ML estimates for real and hypothetical materials:

Calculations on the Hg0.5Cd0.5Se0.6875Te0.3125/In0.875Ga0.125As interface, pseudomorphic on InP(001) with ML-HSE06+SOC (remark: this method failed a lab check) yield a conduction band offset Ec(In0.875Ga0.125As) − Ec(Hg0.5Cd0.5Se0.6875Te0.3125) of 0.17 eV. With ML-HSE06+SOC, we obtain for the In0.5625Ga0.4375As/Al0.25Ga0.75As interface, pseudomorphic on GaAs(001) (remark: this method failed a lab check) a conduction band offset Ec(Al0.25Ga0.75As) − Ec(In0.5625Ga0.4375As) of 0.59 eV. With ML-HSE06+SOC, we obtain for the AlAs0.4375P0.5625/In0.6875Al0.3125As0.0625P0.9375 interface, pseudomorphic on InP(001) (remark: this method failed a lab check) a conduction band offset Ec(In0.6875Al0.3125As0.0625P0.9375) − Ec(AlAs0.4375P0.5625) of 0.29 eV. With ML-HSE06+SOC, we obtain for Al0.25Ga0.75As/In0.125Ga0.875As0.75P0.25 on AlAs0.3125Sb0.6875(001) (remark: this method failed a lab check) a conduction band offset Ec(In0.125Ga0.875As0.75P0.25) − Ec(Al0.25Ga0.75As) of -0.14 eV. Calculations on the In0.1875Al0.0625Ga0.75N/In0.125Al0.5625Ga0.3125N interface, pseudomorphic on Al0.3125Ga0.6875N(10−10) with ML-HSE06+SOC (remark: this method failed a lab check) yield a conduction band offset Ec(In0.125Al0.5625Ga0.3125N) − Ec(In0.1875Al0.0625Ga0.75N) of 0.63 eV. Calculations on the In0.3125Ga0.6875As0.375Sb0.625/Al0.125Ga0.875As0.375Sb0.625 interface, pseudomorphic on In0.75Al0.25As(001) with ML-HSE06+SOC (remark: this method failed a lab check) yield a conduction band offset Ec(Al0.125Ga0.875As0.375Sb0.625) − Ec(In0.3125Ga0.6875As0.375Sb0.625) of 0.21 eV. With ML-HSE06+SOC, we obtain for In0.1875Ga0.8125As0.625Sb0.375/In0.25Al0.75As on InAs(110) (remark: this method failed a lab check) a conduction band offset Ec(In0.25Al0.75As) − Ec(In0.1875Ga0.8125As0.625Sb0.375) of 0.53 eV. Calculations on the Zn0.4375Cd0.5625Se/In0.5625Ga0.4375As0.375Sb0.625 interface, pseudomorphic on InP(001) with ML-HSE06+SOC (remark: this method failed a lab check) yield a conduction band offset Ec(In0.5625Ga0.4375As0.375Sb0.625) − Ec(Zn0.4375Cd0.5625Se) of 0.12 eV. With ML-HSE06+SOC, we obtain for the In0.5Ga0.5As/Hg0.375Zn0.625S0.5Se0.5 interface, pseudomorphic on GaAs(110) (remark: this method failed a lab check) a conduction band offset Ec(Hg0.375Zn0.625S0.5Se0.5) − Ec(In0.5Ga0.5As) of -0.27 eV. Calculations on the Al0.125Ga0.875P0.625Sb0.375/GaAs0.5P0.5 interface, pseudomorphic on GaSb(001) with ML-HSE06+SOC (remark: this method failed a lab check) yield a conduction band offset Ec(GaAs0.5P0.5) − Ec(Al0.125Ga0.875P0.625Sb0.375) of -0.19 eV. With ML-HSE06+SOC, we obtain for the In0.125Ga0.875As/In0.125Ga0.875As0.75Sb0.25 interface, pseudomorphic on Si0.3125Ge0.6875(001) (remark: this method failed a lab check) a conduction band offset Ec(In0.125Ga0.875As0.75Sb0.25) − Ec(In0.125Ga0.875As) of 0.08 eV. With ML-HSE06+SOC, we obtain for ZnSe/Al0.75Ga0.25As0.5625P0.4375 on GaAs(001) (remark: this method failed a lab check) a conduction band offset Ec(Al0.75Ga0.25As0.5625P0.4375) − Ec(ZnSe) of 0.04 eV. With ML-HSE06+SOC, we obtain for AlN/In0.1875Al0.625Ga0.1875N on In0.25Ga0.75N(10−10) (remark: this method failed a lab check) a conduction band offset Ec(In0.1875Al0.625Ga0.1875N) − Ec(AlN) of -0.95 eV. Calculations on GaSb/In0.8125Al0.1875As on InAs(001) with ML-HSE06+SOC (remark: this method failed a lab check) yield a conduction band offset Ec(In0.8125Al0.1875As) − Ec(GaSb) of -0.68 eV. With ML-HSE06+SOC, we obtain for the In0.5Al0.0625Ga0.4375As/InP0.6875Sb0.3125 interface, pseudomorphic on InP(001) (remark: this method failed a lab check) a conduction band offset Ec(InP0.6875Sb0.3125) − Ec(In0.5Al0.0625Ga0.4375As) of 0.17 eV. With ML-HSE06+SOC, we obtain for the Al0.375Ga0.625N/Cd0.0625Zn0.9375O interface, pseudomorphic on GaN(0001) (remark: this method failed a lab check) a conduction band offset Ec(Cd0.0625Zn0.9375O) − Ec(Al0.375Ga0.625N) of -0.99 eV.